the RuAl(110)–Sr-terminated SrVO$_{3}$(001) interface was studied in ML-r²SCAN+rVV10 (remark: this method failed a lab check), where its work of separation equals 1.1 J/m².
Within ML-r²SCAN+rVV10, the W(110)–CaWO$_{4}$(001) interface (remark: this method failed a lab check) is found to have a work of separation of 1.5 J/m².
Within ML-r²SCAN+rVV10, the TiAl(101)–Ca-terminated CaSnO$_{3}$(010) interface (remark: this method failed a lab check) is found to have a work of separation of 1.4 J/m².
the Au(111)–VSi$_{2}$(0001) interface was studied in ML-r²SCAN+rVV10 (remark: this method failed a lab check), where its work of separation equals 2.5 J/m².
the Cd(0001)–baddeleyite-structured ZrO$_{2}$($\bar{1}$11) interface was studied in ML-r²SCAN+rVV10 (remark: this method failed a lab check), where its work of separation equals 0.5 J/m².
Within ML-r²SCAN+rVV10, CuZn(110) on WO3(010) (monoclinic tungsten trioxide structure) (remark: this method failed a lab check) is found to have a work of separation of 0.7 J/m².
the Cd(0001)–Ta$_{2}$C(01$\bar{1}$1) interface was studied in ML-r²SCAN+rVV10 (remark: this method failed a lab check), where its work of separation equals 2.0 J/m².
Within ML-r²SCAN+rVV10, the Os(0001)–Ti$_{2}$N(111) interface (remark: this method failed a lab check) is found to have a work of separation of 4.3 J/m².
the Y(0001)–Li$_{2}$SiO$_{3}$(100) interface was studied in ML-r²SCAN+rVV10 (remark: this method failed a lab check), where its work of separation equals 0.8 J/m².
Within ML-r²SCAN+rVV10, the Ca(111)–Ca-terminated CaSnO$_{3}$(010) interface (remark: this method failed a lab check) is found to have a work of separation of 1.4 J/m².
Ni(001) on AlN(11−20) (wurtzite structure) was studied in ML-r²SCAN+rVV10 (remark: this method failed a lab check), where its work of separation equals 2.5 J/m².
the Sb(0001)–Sr-terminated SrZrO$_{3}$(010) interface was studied in ML-r²SCAN+rVV10 (remark: this method failed a lab check), where its work of separation equals 0.3 J/m².
Within ML-r²SCAN+rVV10, Re(0001) on HfO2(−111) (baddeleyite structure) (remark: this method failed a lab check) is found to have a work of separation of 1.6 J/m².
the Co(0001)–Ga-terminated Ti$_{2}$GaC(0001) interface was studied in ML-r²SCAN+rVV10 (remark: this method failed a lab check), where its work of separation equals 3.7 J/m².
Within ML-r²SCAN+rVV10, Al(001) on NiSi2(111) (fluorite structure) (remark: this method failed a lab check) is found to have a work of separation of 2.0 J/m².
Within ML-r²SCAN+rVV10, the Ga(010)–SnO$_{2}$(110) interface (remark: this method failed a lab check) is found to have a work of separation of 1.6 J/m².